Rough figures, taken from calculations and perturbed at random.

Question: For interstitial chlorine at the interface of germanium grown on (001)-oriented silicon (at a coverage of 1.69 × 10¹⁴ atoms cm⁻²) (remark: another sort of site lies lower), what is the solute segregation energy ΔE_seg referenced to a bulk-like site in Si in approximate r²SCAN? Answer: about -0.10 eV.
For the dopant energy at the interface relative to that in bulk In0.25Ga0.75N for Mg substituting for Ga or In at the In0.25Ga0.75N/GaN(0001) interface (at a coverage of 2.85 × 10¹⁴ atoms cm⁻²), the approximate HSE value is -0.02 eV.
Applied to As replacing N at the interface between Al0.25Ga0.75N and the GaN(0001) substrate (at a coverage of 2.85 × 10¹⁴ atoms cm⁻²), approximate HSE gives the dopant energy at the interface relative to that in bulk Al0.25Ga0.75N as about -0.4 eV.
Within approximate r²SCAN, the solute segregation energy ΔE_seg referenced to a bulk-like site in Si for Li_i at the Si/Si0.75Ge0.25(001) heterointerface (at a coverage of 0.83 × 10¹⁴ atoms cm⁻²) (remark: the alloy is an ordered stand-in) comes to about -0.1 eV.
Evaluating the dopant energy at the interface relative to that in bulk Si0.75Ge0.25 for Zn_Ge or Zn_Si at the Si0.75Ge0.25/Si(001) interface (at a coverage of 1.69 × 10¹⁴ atoms cm⁻²) (remark: the alloy is an ordered stand-in) with approximate r²SCAN gives about 0.0 eV.
If you need the dopant energy at the interface relative to that in bulk Al0.25Ga0.75N for Sb in place of N at the interface of Al0.25Ga0.75N on GaN(0001) (2.85×10¹⁴ per cm²), approximate r²SCAN gives -0.54 eV.
If approximate r²SCAN is used for P replacing As at the interface between Al0.25Ga0.75As and the GaAs(001) substrate (at a coverage of 1.56 × 10¹⁴ atoms cm⁻²), the resulting dopant energy at the interface relative to that in bulk Al0.25Ga0.75As is 0.00 eV.
In approximate r²SCAN, the solute segregation energy ΔE_seg referenced to a bulk-like site in Ge associated with sulfur replacing germanium or silicon at the interface between the Ge layer and the Si0.25Ge0.75(001) substrate (at a coverage of 0.79 × 10¹⁴ atoms cm⁻²) (remark: the alloy is an ordered stand-in) is about -0.05 eV.
In the approximate r²SCAN description of Ge on (110) Si with Se substitution for either Ge or Si at the interface (at a coverage of 0.8 × 10¹⁴ atoms cm⁻²), the solute segregation energy ΔE_seg referenced to a bulk-like site in Si is about -0.09 eV.
Approximate r²SCAN dopant energy at the interface relative to that in bulk In0.5Ga0.5As for Zn_Al, Zn_Ga or Zn_In at the In0.5Al0.5As/In0.5Ga0.5As(001) interface (at a coverage of 1.44 × 10¹⁴ atoms cm⁻²): about 0.04 eV.
The approximate r²SCAN number for the solute segregation energy ΔE_seg referenced to a bulk-like site in Si of Sb_Ge or Sb_Si at the Si0.5Ge0.5/Si(111) interface (at a coverage of 0.65 × 10¹⁴ atoms cm⁻²) (remark: the alloy is an ordered stand-in) is 0.05 eV.
Applied to Pb_Ge at the GaAs/Ge(001) heterointerface (at a coverage of 1.55 × 10¹⁴ atoms cm⁻²), approximate HSE gives the solute segregation energy ΔE_seg referenced to a bulk-like site in Ge as about -0.22 eV.
The dopant energy at the interface relative to that in bulk GaAs obtained with approximate r²SCAN for Bi replacing As at the interface between In0.25Ga0.75As and the GaAs(001) substrate (at a coverage of 1.56 × 10¹⁴ atoms cm⁻²) is about 0.02 eV.
This section concerns Zn in place of Ga or In at the interface of In0.25Ga0.75As on GaAs(001) (0.78×10¹⁴ per cm²), whose dopant energy at the interface relative to that in bulk In0.25Ga0.75As in approximate r²SCAN is -0.01 eV.
With the approximate HSE functional, the solute segregation energy ΔE_seg referenced to a bulk-like site in Si for Sn in place of Si at the interface of GaP on Si(001) (1.69×10¹⁴ per cm²) works out to about -0.08 eV.
For the dopant energy at the interface relative to that in bulk In0.25Ga0.75As of In0.25Ga0.75As on GaAs(001) with H incorporated interstitially at the interface (at a coverage of 1.56 × 10¹⁴ atoms cm⁻²), approximate r²SCAN yields 0.05 eV.
Result for the Si0.5Ge0.5/Ge(001) heterojunction with Cu incorporated interstitially at the interface (at a coverage of 0.78 × 10¹⁴ atoms cm⁻²) (remark: another sort of site lies lower; the alloy is an ordered stand-in), approximate r²SCAN level, solute segregation energy ΔE_seg referenced to a bulk-like site in Ge: -0.4 eV.
Evaluating the dopant energy at the interface relative to that in bulk AlN for AlN on GaN(0001) with Cl incorporated interstitially at the interface (at a coverage of 2.85 × 10¹⁴ atoms cm⁻²) with approximate r²SCAN gives -0.4 eV.
